Surrogate-model predictions

The complex formed by a substitutional lithium impurity at the hafnium site and a substitutional lutetium impurity at the hafnium site in m-HfO2 was studied in surrogate HSE06, where its E_bind for Fermi level at the host's own trapped hole's level (> 0 is attractive) equals 0.83 eV.